Compound & Symmetry & System & Functional & Surface formation energy [J m-2] \\
\hline
CeAs$_{2}$(0 1 1) & Cmce & - & ML-r2SCAN+rVV10 & 0.98 \\
PbNi$_{2}$AcO$_{6}$(10$\bar{1}$3) & P6$_{3}$/mmc & - & ML-r2SCAN & 1.11 \\
AgTi$_{6}$Al$_{8}$(0 0 1) & C2/m & - & ML-r2SCAN & 1.41 \\
Hf$_{3}$MnO(0 1 0) & Cmmm & - & ML-r2SCAN & 1.79 \\
yttrium nitride(2 1 0) & P4/nmm & - & ML-r2SCAN+rVV10 & 1.46 \\
BaSeS2 & P-421m & (103) surface & ML-r2SCAN+rVV10 & 0.58 \\
Sr$_{3}$Ge$_{4}$B$_{10}$PtRh$_{6}$(1 1 1) & Pm & - & ML-r2SCAN & 1.30 \\
cadmium metavanadate(11$\bar{2}$1) & P$\bar{3}$ & - & ML-r2SCAN & 0.55 \\
V$_{3}$Sb(2 2 1) & Pm$\bar{3}$n & - & ML-r2SCAN & 2.26 \\
In7AlAs8 & C2 & (11-1) surface & ML-r2SCAN & 0.63 \\
Pt$_{2}$Au$_{3}$Bi(2 2 1) & Pn$\bar{3}$m & - & ML-r2SCAN & 0.86 \\
FeTaF$_{6}$(0 1 1) & P$\bar{1}$ & - & ML-r2SCAN+U & 0.26 \\